Compound, Symmetry, Theory, Predicted band-gap energy [eV]
Cr4InS2, No. 63, ML-DFT-HSE06, 0.0